{"formula": "trigonal WMoO6", "sg": "No. 143", "case": "temperature: 300", "xc": "ML-r²SCAN+rVV10", "Tr(κ_L)/3 of the isotopically pure material at 300 K (BTE, r2SCAN functional) [W m⁻¹ K⁻¹]": 5}
{"formula": "Mg2Ga2Se5", "sg": "P-3m1", "xc": "ML-r²SCAN+rVV10", "Tr(κ_L)/3 of the isotopically pure material at 300 K (BTE, r2SCAN functional) [W m⁻¹ K⁻¹]": 6}
{"formula": "triclinic K6Rb3Dy2Y3Sc4Se18", "sg": "No. 1", "xc": "ML-r²SCAN", "Tr(κ_L)/3 of the isotopically pure material at 300 K (BTE, r2SCAN functional) [W m⁻¹ K⁻¹]": 1.3}
{"formula": "monoclinic Sr2GeSbN", "sg": "No. 11", "case": "T/K = 300", "xc": "ML-r²SCAN", "κ_lat without phonon-isotope scattering [W m⁻¹ K⁻¹]": 2.8}
{"formula": "C14H14OSe", "sg": "P-1", "case": "at 300 K", "xc": "ML-r²SCAN+rVV10", "κ_lat without phonon-isotope scattering [W m⁻¹ K⁻¹]": 1.5}
{"formula": "monoclinic Sr4OS3", "sg": "No. 13", "case": "T/K = 300", "xc": "ML-r²SCAN+rVV10", "κ_lat without phonon-isotope scattering [W m⁻¹ K⁻¹]": 4}
{"formula": "CaSi2B2O8", "sg": "Pnma", "case": "at 300 K", "xc": "ML-r²SCAN", "κ_lat without phonon-isotope scattering [W m⁻¹ K⁻¹]": 7}
{"formula": "monoclinic Ge7Si9", "sg": "No. 6", "case": "T/K = 300", "xc": "ML-r²SCAN", "κ_lat without phonon-isotope scattering [W m⁻¹ K⁻¹]": 41}
{"formula": "tetragonal LaPaSe4", "sg": "No. 123", "case": "T/K = 300", "xc": "ML-r²SCAN+rVV10", "κ_lat without phonon-isotope scattering [W m⁻¹ K⁻¹]": 4}
{"formula": "trigonal LuPtSbO6", "sg": "No. 149", "xc": "ML-r²SCAN", "Tr(κ_L)/3 of the isotopically pure material at 300 K (BTE, r2SCAN functional) [W m⁻¹ K⁻¹]": 16}
{"formula": "tetragonal PtSnO4", "sg": "No. 109", "case": "T/K = 300", "xc": "ML-r²SCAN", "κ_lat without phonon-isotope scattering [W m⁻¹ K⁻¹]": 23}
{"formula": "orthorhombic Hf3CO4", "sg": "No. 63", "case": "temperature: 300", "xc": "ML-r²SCAN", "Tr(κ_L)/3 of the isotopically pure material at 300 K (BTE, r2SCAN functional) [W m⁻¹ K⁻¹]": 15}